Machine-learning estimates (not calculations).

ML-r2SCAN+rVV10 with HSE06 band edges predicts that orthorhombic TiSi(001) deposited on rhombohedral CaCO3(10-14) (remark: this method failed a lab check) has an electron barrier of 2.9 eV.

ML-r2SCAN+rVV10 with HSE06 band edges predicts that fcc Pt(111) deposited on cubic Li3Sb(100) (remark: this method failed a lab check) has an electron barrier of 0.8 eV.

ML-r2SCAN+rVV10 with HSE06 band edges gives cubic TiN(100) deposited on cubic GaAs(111)A, coincidence cell 3 (remark: this method failed a lab check) an electron barrier of 0.8 eV.

ML-r2SCAN+rVV10 with HSE06 band edges gives monoclinic Pd7Se2(10-1) deposited on tetragonal ZrO2(001) (remark: this method failed a lab check) an electron barrier of 1.7 eV.

ML-r2SCAN+rVV10 with HSE06 band edges predicts that fcc Pt(100) deposited on cubic K2SnCl6(100) (remark: this method failed a lab check) has an electron barrier of 0.8 eV.

ML-r2SCAN+rVV10 with HSE06 band edges predicts that orthorhombic Nb3B4(001) deposited on trigonal CaMg2N2(10-11), coincidence cell 4 (remark: this method failed a lab check) has an electron barrier of 1.0 eV.

ML-r2SCAN+rVV10 with HSE06 band edges gives hexagonal AlB2(10-11) deposited on monoclinic CaGa4O7(110) (remark: this method failed a lab check) an electron barrier of 0.4 eV.

ML-r2SCAN+rVV10 with HSE06 band edges gives rutile IrO2(100) deposited on rhombohedral BiFeO3(11-20) (remark: this method failed a lab check) an electron barrier of 1.5 eV.

ML-r2SCAN+rVV10 with HSE06 band edges gives tetragonal TaO2(100) deposited on hexagonal Sc2O2S(0001) (remark: this method failed a lab check) an electron barrier of 0.5 eV.

ML-r2SCAN+rVV10 with HSE06 band edges predicts that P63/mmc Ti(10-10) on Pna21 CdP2(110) (remark: this method failed a lab check) has an electron barrier of 1.0 eV.

ML-r2SCAN+rVV10 with HSE06 band edges predicts that bcc Ta(110) deposited on ilmenite-type CaSnO3(0001) (remark: this method failed a lab check) has an electron barrier of -0.2 eV.

ML-r2SCAN+rVV10 with HSE06 band edges predicts that P4/mbm Nb3Si2(100) on R-3m GaGeTe(0001) (remark: this method failed a lab check) has an electron barrier of 0.5 eV.